Machine-learning estimates, not calculations

| compound | functional | W_sep [J m-2] |
|---|---|---|
| film of YSi₂(112̄0) [P6/mmm] on CoGa(110) [Pm3̄m] | surrogate r2SCAN+rVV10 | 2.47 |